Estimated by a model fitted to DFT

crystal  method  remark  work of separation [J m⁻²]
film of Mo2C(101) [Pbcn] on Fe3Si(111) [Fm-3m]  estimated r2SCAN+rVV10  -  4.9
Fm-3m Pd(100) on P42/mnm RuO2(110)  estimated r2SCAN+rVV10  -  2
VN(110) covered by Hf(0001)  estimated r2SCAN+rVV10  this method has passed no lab check, and failed one on pairs that react  4.9
film of CsCuO(110) [Cmcm] on Na2PtO2(001) [Immm]  estimated r2SCAN+rVV10  -  0.4
P-3m1 MgO2H2(0001) on P-3m1 MgAl2C2(10-11)  estimated r2SCAN+rVV10  -  0.8
film of RuO2(110) [P42/mnm] on Ta2GaC(0001) [P63/mmc]  estimated r2SCAN+rVV10  -  4.9
film of ZrSiO4(100) [I41/amd] on CsPbCl3(100) [Pm-3m]  estimated r2SCAN+rVV10  -  0.9
film of CdBr2(0001) [P63mc] [4H polytype] on BaSnO3(110) [Pm-3m]  estimated r2SCAN+rVV10  -  0.3
I-4 Zr3Te(100) on Fm-3m Cu(100)  estimated r2SCAN+rVV10  -  2.7
Pm-3m SmRh(111) on P-6m2 WN(0001)  estimated r2SCAN+rVV10  -  4.7
film of Mo3Ge(100) [Pm-3n] on CaO(100) [Fm-3m]  estimated r2SCAN+rVV10  this method failed a lab check: work of separation  1.6
Pt(001) on InTaO4(−111) (wolframite structure)  estimated r2SCAN+rVV10  this method failed a lab check: a work of adhesion's change between two substrates  1.3
film of WB2(0001) [P63/mmc] on Ir2P(100) [Fm-3m]  estimated r2SCAN+rVV10  -  6.8
film of WSi2(101) [I4/mmm] on GaF3(0001) [R-3c]  estimated r2SCAN+rVV10  this method failed a lab check: work of separation  1.8
film of YbIn(110) [Pm-3m] on HfO2(001) [P42/nmc]  estimated r2SCAN+rVV10  this method failed a lab check: work of separation  1.5
film of HoTl(100) [Pm-3m] on Cu2ZnGeS4(001) [I-42m]  estimated r2SCAN+rVV10  this method failed a lab check: work of separation  3.3
film of HfO2(001) [P42/nmc] on BaAgSb(10-10) [P63/mmc]  estimated r2SCAN+rVV10  -  0.6
P63/mmc Tb(10-10) on P-6m2 NbN(10-10)  estimated r2SCAN+rVV10  -  3.3
film of Pd2Si(0001) [P-62m] on La2Pd2O5(100) [P42/m]  estimated r2SCAN+rVV10  this method failed a lab check: work of separation  1.6
film of Nb3Se4(10-10) [P63/m] on PbS(110) [Fm-3m]  estimated r2SCAN+rVV10  this method failed a lab check: work of separation  0.9
Fm-3m Ir(110) on F-43m AlP(100)  estimated r2SCAN+rVV10  this method failed a lab check: work of separation  4.1
film of FePt(100) [P4/mmm] on WN(10-12) [P-6m2]  estimated r2SCAN+rVV10  -  4.5
film of Hf2Ge(112) [I4/mcm] on ThTe(110) [Pm-3m]  estimated r2SCAN+rVV10  -  2.5
Pm-3m YMg(111) on Pnma BaCl2(001)  estimated r2SCAN+rVV10  this method failed a lab check: work of separation  0.8
film of MoC(10-11) [P-6m2] on Ag3Sn(100) [Pmmn]  estimated r2SCAN+rVV10  -  2.4
film of Bi3Se4(0001) [R-3m] on YSi2(10-11) [P6/mmm]  estimated r2SCAN+rVV10  -  0.7
P21/m ZrS3(001) on F-43m YNiBi(110)  estimated r2SCAN+rVV10  -  1.1
film of Mo5Ge3(100) [I4/mcm] on V2AlC(0001) [P63/mmc]  estimated r2SCAN+rVV10  -  3.6
film of TaB2(10-11) [P6/mmm] on YZn(110) [Pm-3m]  estimated r2SCAN+rVV10  -  2.9
film of PtSb(10-10) [P63/mmc] on Zr3Te(110) [I-4]  estimated r2SCAN+rVV10  -  3.4
film of Li2Se(110) [Fm-3m] on TiCoSb(110) [F-43m]  estimated r2SCAN+rVV10  -  1.4
Pnma SrCO3(101) on I-43d Bi4Si3O12(100)  estimated r2SCAN+rVV10  -  0.6